Rough figures, taken from calculations and perturbed at random

According to approximate HSE06, interstitially diffusing Cr, q = +1 in Ge (space group Fd-3m) (diamond-cubic, unpaired electrons: 5) has a diffusion barrier (in all three dimensions) of 0.84 eV. According to approximate HSE06, zinc replacing an aluminum atom paired with the aluminum vacancy in α-Al2O3 (remark: Zn_Al–v_Al(+2) can rearrange into a lower defect; Zn_Al–v_Al(+1) can rearrange into a lower defect; Zn_Al–v_Al can rearrange into a lower defect) has a +2/+1 transition level relative to the CBM (downward) of 7.49 eV. According to approximate HSE06, a nearest-neighbor pair of phosphorus at an indium site and substitutional magnesium on the indium sublattice in zinc-blende InP (space group F-43m) has a defect-pair binding energy for Mg_In(-1) + P_In(0) → Mg_In–P_In(-1) of 0.13 eV. At the approximate HSE06 level, substitutional Nb on the Zr site in the first coordination shell of an interstitial O atom in monoclinic ZrO2 (remark: Nb_Zr–O_i(+1) is lower with its parts further apart) shows a CBM-referenced depth of ε(+2/+1) of 3.61 eV. According to approximate HSE06, a nearest-neighbor pair of the B vacancy and C at a B site in cubic BN has a (-1/-2) level measured from the valence band maximum of 2.94 eV. At the approximate HSE06 level, P on Si's site next to a vacancy of C in zinc-blende SiC shows a binding energy (attraction positive) for P_Si(+1) + v_C(+1) → P_Si–v_C(+2) of 0.14 eV. At the approximate r2SCAN level, migration of interstitial B in AlN (space group P63mc) (wurtzite, charge -1, unpaired electrons: 2) (remark: If the spin changes on the way, to 0 unpaired electrons, the barrier in r2SCAN could be as low as 0.70 eV; In HSE06 the form with 0 unpaired electrons is 0.08 eV lower, and its own barrier is 0.64 eV) shows a kinetic barrier to long-range diffusion (within the (0 0 1) plane) of 1.61 eV. At the approximate HSE06 level, Mo on interstitial sites in charge state +1 in CdTe (zinc-blende, unpaired electrons: 5) shows a kinetic barrier to long-range diffusion (in all three dimensions) of 0.26 eV. According to approximate HSE06, the P_N substitutional defect with the Li_Ga substitutional defect as its nearest neighbour in hexagonal GaN (remark: Li_Ga–P_N(+4) can rearrange into a lower defect; Li_Ga–P_N(+4) has rearranged away from the named sites; Li_Ga–P_N can rearrange into a lower defect) has a defect-pair binding energy for Li_Ga(+1) + P_N(+1) + 2 h⁺ → Li_Ga–P_N(+4) of 4.56 eV. According to approximate HSE06, the Mg_Ti substitutional defect and Al substituting for Ti on neighbouring sites in anatase TiO2 has a pair binding energy for a Fermi level at mid-gap of -0.28 eV. According to approximate HSE06, O on the N sublattice adjacent to the V_Si defect in β-Si3N4 (remark: the host may rearrange around O_N–v_Si(0); the host may rearrange around O_N–v_Si(-1); O_N–v_Si can rearrange into a lower defect) has a (0/-1) level measured from the valence band maximum of 0.89 eV. According to approximate HSE06, a complex of Te on the P site and a H interstitial in zinc-blende GaP (space group F-43m) has an association energy for Te_P(+1) + H_i(-1) → Te_P–H_i(0) of 1.06 eV. At the approximate HSE06 level, a magnesium atom occupying a scandium site next to a vacant scandium site in bixbyite Sc2O3 (remark: Mg_Sc–v_Sc(+2) can rearrange into a lower defect; the host may rearrange around Mg_Sc–v_Sc(+2); the host may rearrange around Mg_Sc(+1); the host may rearrange around v_Sc(+2); a lower state of v_Sc(+2) may be missing) shows a binding energy (Fermi level at the host's own trapped hole's level) of 0.08 eV. At the approximate HSE06 level, a vacancy of Si next to interstitial H in hafnon, HfSiO4 (remark: the host may rearrange around v_Si–H_i(0)) shows a transition level above valence band (0/-3) of 2.99 eV. At the approximate r2SCAN level, the +1 state of F(O) diffusing via V(O) in Ga2O3 (β-phase) shows a long-range migration barrier (along [0 1 0]) of 3.47 eV. At the approximate HSE06 level, a B atom occupying a Si site beside an As_Si substitution in low quartz (SiO2) shows an energy of the +1/0 transition above the valence band top of 0.94 eV. According to approximate HSE06, Nb substituting for Hf directly beside Ba occupying one Hf site in monoclinic HfO2 has a transition level above valence band (-2/-3) of 4.75 eV. According to approximate r2SCAN, He atom at an interstitial site, q = 0 in In0.5Ga0.5As, with In and Ga in alternate (001) planes (the real alloy is mostly random) has a migration barrier (within the (0 0 1) plane) of 0.23 eV. According to approximate r2SCAN, Ta migration by the interstitial mechanism in GeO2 (space group P42/mnm) (rutile, charge +5) (remark: r2SCAN's barrier changed by -0.85 eV from the smaller supercell to the larger, so it may not be converged in the cell's size; In r2SCAN a form with the displaced host atom further from the guest, or the host further rearranged, lies up to 0.8 eV below the lowest compact form) has an energy barrier for diffusion (excluding formation) (in all three dimensions) of 2.07 eV. According to approximate HSE06, Al on Zr's site next to Ti on Hf's site in HfZrO4 (space group Pc) (an ordered alloy) (remark: the host may rearrange around Al_Zr–Ti_Hf(+2); the host may rearrange around Al_Zr(+1); the host may rearrange around Ti_Hf(+2)) has a binding energy (positive if they attract) (Fermi level at the host's own trapped hole's level) of 0.25 eV. According to approximate HSE06, one Al atom in place of a host C atom directly beside Al substituting for C in diamond (C) has a transition level below conduction band (+1/0) of 4.78 eV. According to approximate HSE06, interstitial Pd atoms carrying total charge 0 in ZrSiO4 (space group I41/amd) (zircon-type) has an activation energy for migration (along [0 0 1]) of 0.54 eV. At the approximate HSE06 level, the As_Ga-H_i pair in zinc-blende GaAs shows a fixed-charge binding energy for As_Ga(0) + H_i(-1) → As_Ga–H_i(-1) of 0.96 eV. According to approximate HSE06, F atom at an interstitial site in charge state +1 in LaAlO3 (rhombohedral) (remark: r2SCAN's barrier changed by +0.34 eV from the smaller supercell to the larger, so it may not be converged in the cell's size; At the highest saddle the closed shell isn't the lowest electronic state) has a migration barrier (within the (0 0 1) plane) of 2.91 eV. At the approximate HSE06 level, Te on the Sb sublattice directly beside Te on the Sb sublattice in zinc-blende GaSb shows a binding energy (positive if they attract) (between neutral defects) of -0.33 eV. According to approximate HSE06, the F_O-O_i pair in cubic Y2O3 (space group Ia-3) (remark: the host may rearrange around F_O–O_i(+1)) has a binding energy (positive if they attract) (F_O(+1) + O_i(0) → F_O–O_i(+1)) of -0.47 eV. According to approximate HSE06, nitrogen on the oxygen site next to a hydrogen atom at an interstitial site in rock-salt MgO has a (0/-2) level measured from the valence band maximum of 6.37 eV. At the approximate HSE06 level, the P_Si-O_i complex in Si-I shows a charge-conserving binding energy for P_Si(+1) + O_i(0) → P_Si–O_i(+1) of 0.09 eV. According to approximate HSE06, Zn on Cu's site in cuprite Cu2O has a thermodynamic charge transition level (+1/0) from the valence band of 0.72 eV. At the approximate HSE06 level, the Hf_In substitutional defect directly beside a single F interstitial in InGaZnO4 (space group P2/m) (an ordered alloy) (remark: Hf_In–F_i can rearrange into a lower defect; F_i can rearrange into a lower defect) shows a binding energy evaluated at the conduction band's bottom of 0.2 eV.